# ML estimates for materials that may not exist (not calculations)

Q: What does ML-r²SCAN give for ScTiMnZn5CrCu11 [Amm2]?
A: The interband ε2 (1.25 eV) is 35.

Q: What does ML-r²SCAN give for VRhPt [Cmcm]?
A: The Debye temperature is 392 K.